Machine-learning estimates, not calculations

With ML-predicted r²SCAN+rVV10, we obtain for orthorhombic CsS(011) on top of rhombohedral BaTiO3(11-20) a separation work of 0.46 J m-2. With ML-predicted r²SCAN+rVV10, we obtain for orthorhombic PtGe(101) on top of cubic PbTe(110) (remark: this method failed a lab check: work of separation) a separation work of 1.06 J m-2. With ML-predicted r²SCAN+rVV10, we obtain for cubic HfN(100) on top of cubic NbO(100) a separation work of 2.49 J m-2. Calculations on F-43m InSb(110) on Fm-3m CaTe(100) with ML-predicted r²SCAN+rVV10 yield a separation work of 0.39 J m-2. Calculations on tetragonal CrO2(101) on top of cubic ScB12(111) with ML-predicted r²SCAN+rVV10 yield a separation work of 3.32 J m-2. Calculations on P63/mmc Cd(10-10) on P-6m2 WC(10-11) with ML-predicted r²SCAN+rVV10 yield a separation work of 2.42 J m-2. With ML-predicted r²SCAN+rVV10, we obtain for cubic MnSe(100) on top of rhombohedral Bi2Te2Se(0001) a separation work of 0.39 J m-2. With ML-predicted r²SCAN+rVV10, we obtain for I41md TaAs(001) on Pnma BiF3(010) (remark: this method failed a lab check: work of separation) a separation work of 2.47 J m-2. With ML-predicted r²SCAN+rVV10, we obtain for Pm-3n Nb3Ge(110) on F-43m CdTe(110) (remark: this method failed a lab check: work of separation) a separation work of 1.94 J m-2. Calculations on P63/mmc Ti3SiC2(0001) on Fm-3m LaH2(111) with ML-predicted r²SCAN+rVV10 yield a separation work of 2.61 J m-2. Calculations on cubic TmMg(110) on top of cubic MgAg(100) with ML-predicted r²SCAN+rVV10 yield a separation work of 2.23 J m-2. With ML-predicted r²SCAN+rVV10, we obtain for R-3m SrUO4(01-12) on Amm2 La4O4Se3(100) a separation work of 0.7 J m-2.